Estimates, from a fitted model

For each compound: ML-estimated average atomic volume [Å³]; ML-estimated highest phonon frequency [meV]; ML-estimated shear modulus [GPa]
Co0.7NiAs1.3O4 = 11.7, 103, 47.0
N9H6O3Te = 11.1, 410, 7.0
SrAs2 = 26, 28.8, 24.1
Rb3GdBr6 = 39, 22.0, 6.6
NaGaF4 = 12.5, 75.5, 23.4
Ta0.4Ge0.6S2 = 22, 56.7, 18.6
PH6C3Se2O3F3 = 12.5, 397, 5.9
Ba10Ru4WSe2O26 = 15.3, 107, 36.1
LaO6SbSr2 = 14.9, 86.8, 59
Mn2NdO2 = 13.8, 56.7, 59
Tb0.6Ce0.4InS2O = 19.8, 65.0, 34.5
ErAlTc2 = 17.2, 45.0, 61
Ba4InTaO8 = 16.4, 85.8, 52
Bi7Ni2Te2 = 28, 21.3, 16.7
Ba2Zn7As6O24 [P-1] = 13.7, 117, 31.2
CdMgAsF = 18.3, 42.1, 30.5